formula	theory	remark	predicted optical gap E_opt from Tauc extrapolation [eV]
glassy La₀.₅₅Ta₀.₂₃Al₀.₁₈Hf₀.₀₄O₁.₇₅	ML-r²SCAN with HSE06's shift	a learned potential made the glass; this method failed a lab check	5.2
amorphous N37Si35Al28 oxide	ML-r²SCAN with HSE06's shift	a learned potential made the glass; this method failed a lab check	4.9
glassy Ge₀.₆₃P₀.₀₄Te₀.₃₃	ML-r²SCAN with HSE06's shift	a learned potential made the glass; this method failed a lab check	0.3
glassy Ti₀.₄₅Zr₀.₃₂Nb₀.₂₃O₂.₁₁₅	ML-r²SCAN with HSE06's shift	a learned potential made the glass; this method failed a lab check	4.2
glassy In₀.₁₇Ge₀.₂₁Te₀.₂₇Se₀.₃₅	ML-r²SCAN with HSE06's shift	a learned potential made the glass; this method failed a lab check	0.9
amorphous Ta68Ni32 oxide	ML-r²SCAN with HSE06's shift	a learned potential made the glass; this method failed a lab check	4.6
glassy As₀.₀₃Se₀.₉₇	ML-r²SCAN with HSE06's shift	a learned potential made the glass; this method failed a lab check	1.5
glassy P₀.₅₂Te₀.₄₈	ML-r²SCAN with HSE06's shift	a learned potential made the glass; this method failed a lab check	0.6